Estimated by a model fitted to DFT

film of MoSi2(101) on SiSe2(010) by ML-estimated r2SCAN+rVV10 (remark: this method failed a lab check: work of separation) -> work of interfacial separation 0.37 J m⁻²
film of WSi2(110) on RuB2(110) by ML-estimated r2SCAN+rVV10 -> work of interfacial separation 3.63 J m⁻²
film of Pd(100) on TbMg(111) by ML-estimated r2SCAN+rVV10 -> work of interfacial separation 4.1 J m⁻²
film of NiAl(110) on Cu2S(100) by ML-estimated r2SCAN+rVV10 (remark: this method failed a lab check: work of separation) -> work of interfacial separation 1.11 J m⁻²